Machine-learning estimates, not calculations

Task: estimate the ML-HSE06 result for substitutional Cl on the O site paired with substitutional Fe on the Al site at nearest-neighbour distance in α-Al2O3 (R-3c).
Answer: neutral complex dissociation energy 4.89 eV

Task: estimate the estimated HSE06 result for La on Zn's site next to W on Zn's site in zinc-blende ZnTe.
Answer: binding energy when E_F lies at mid-gap 0.21 eV